# Approximate values from a learned model for real and hypothetical materials

I41/a BaWO4(001) on P21/c LaTaO4(100) by ML-r2SCAN+rVV10 (remark: this method failed a lab check) → work of separation 1.0 J/m²
amorphous Si94Mg6 oxynitride with 46% N by ML-r2SCAN+rVV10 (remark: a learned potential made the glass) → density 2.7 g/cm³